Estimated by a model fitted to DFT

crystal & symmetry & system & method & result \\
\hline
rutile stannic oxide & - & V_{Sn}–Li_{i} & estimated HSE06 & association energy (positive = bound) for neutral pair from neutral constituents 2.81 eV \\
cuprite (dicopper oxide) & - & Na_{Cu}–C_{i} & ML-predicted HSE06 & association energy (positive = bound) for Na_{Cu}⁰ + C_{i}²⁻ -> (Na_{Cu}–C_{i})²⁻ 0.38 eV \\
zinc-blende indium(III) phosphide & F-43m, cubic & P_{In}–Cu_{i} & ML-HSE06 & association energy (positive = bound) for P_{In}²⁺ + Cu_{i}¹⁺ -> (P_{In}–Cu_{i})³⁺ -0.56 eV \\
zinc-blende gallium(III) antimonide & - & Ba_{Ga}–Ca_{Ga} & ML-estimated HSE06 & association energy (positive = bound) for neutral pair from neutral constituents 0.08 eV \\
C-type yttrium(III) oxide & - & P_{Y}–Ta_{Y} & estimated HSE06 & association energy (positive = bound) for P_{Y}²⁺ + Ta_{Y}²⁺ -> (P_{Y}–Ta_{Y})⁴⁺ -0.13 eV \\
beta-Ga2O3 & C2/m & Mo on Ga's site next to W on Ga's site & ML-estimated HSE06 & association energy (positive = bound) for Mo_{Ga}⁰ + W_{Ga}¹⁺ -> (Mo_{Ga}–W_{Ga})¹⁺ 0.05 eV \\
ceria (CeO2) & Fm-3m & Re on Ce's site next to interstitial H & ML-HSE06 & association energy (positive = bound) for Re_{Ce}²⁻ + H_{i}¹⁺ -> (Re_{Ce}–H_{i})¹⁻ 1.02 eV \\
α-quartz silicon dioxide & - & P_{O}–Sr_{Si} & ML-predicted HSE06 & association energy (positive = bound) for P_{O}¹⁺ + Sr_{Si}¹⁺ -> (P_{O}–Sr_{Si})²⁺ 6.23 eV \\
4H-carborundum & - & In_{C}–Sn_{C} & estimated HSE06 & association energy (positive = bound) for neutral pair from neutral constituents 0.34 eV \\
wurtzite aluminium nitride & P6_3mc, hexagonal & Ge_{Al}–Mo_{Al} & ML-estimated HSE06 & association energy (positive = bound) for Ge_{Al}¹⁻ + Mo_{Al}⁰ -> (Ge_{Al}–Mo_{Al})¹⁻ 0.91 eV \\
monoclinic hafnium dioxide & - & P_{O}–O_{i} & estimated HSE06 & association energy (positive = bound) for P_{O}¹⁻ + O_{i}²⁻ -> (P_{O}–O_{i})³⁻ 0.08 eV \\
hexagonal boron nitride & - & W_{B}–Cl_{i} & estimated HSE06 & association energy (positive = bound) for W_{B}⁰ + Cl_{i}¹⁻ -> (W_{B}–Cl_{i})¹⁻ 1.83 eV \\
β-Si3N4 & P63/m & C on Si's site next to C on Si's site & surrogate HSE06 & association energy (positive = bound) for p-type limit, E_F = E_v 0.97 eV \\
diamond cubic elemental silicon & Fd-3m, cubic & C_{i}–Cu_{i} & ML-HSE06 & association energy (positive = bound) for n-type limit, E_F = E_c 1.61 eV \\
monoclinic zirconium oxide & P2_1/c, monoclinic & Ga_{Zr}–Cl_{i} & estimated HSE06 & association energy (positive = bound) for neutral pair from neutral constituents 2.66 eV \\
diamond-cubic germanium & - & Se_{Ge}–Li_{i} & ML-predicted HSE06 & association energy (positive = bound) for neutral pair from neutral constituents 0.16 eV \\